Estimated by a model fitted to DFT

{"compound": "tetragonal MoSi2(001) grown on trirutile MgTa2O6(100)", "method": "surrogate r2SCAN+rVV10", "remark": "this method failed a lab check: work of separation", "W_sep [J m-2]": 1.4}
{"compound": "L10 MnPt(001) grown on orthorhombic ZrPtGe(001)", "method": "surrogate r2SCAN+rVV10", "W_sep [J m-2]": 3.9}
{"compound": "A15 Nb3Au(111) grown on rhombohedral Ge4As2Te7(0001)", "method": "surrogate r2SCAN+rVV10", "remark": "this method failed a lab check: work of separation", "W_sep [J m-2]": 2.8}
{"compound": "I4/mmm Y2BiO2(103) on Pm-3m RuAl(100)", "method": "surrogate r2SCAN+rVV10", "W_sep [J m-2]": 2.8}
{"compound": "Tl(0001) deposited on LaAlO3(10−10)", "method": "surrogate r2SCAN+rVV10", "remark": "this method failed a lab check: a work of adhesion's change between two substrates", "W_sep [J m-2]": 0.5}
{"compound": "tetragonal ZnGeAs2(110) grown on orthorhombic PtO2(100)", "method": "surrogate r2SCAN+rVV10", "W_sep [J m-2]": 2.2}
{"compound": "trigonal HfS2(0001) grown on hexagonal AlN(10-10)", "method": "surrogate r2SCAN+rVV10", "W_sep [J m-2]": 0.5}
{"compound": "antiperovskite Ti3InN(110) grown on cubic LuRh2(110)", "method": "surrogate r2SCAN+rVV10", "W_sep [J m-2]": 5.2}